Pnnm Pd2B(101) on 4H SiC(10-10), fit 3
functional: ML-r2SCAN+rVV10 with HSE06 band edges
remark: this method failed a lab check
ΦBn: 1.88 eV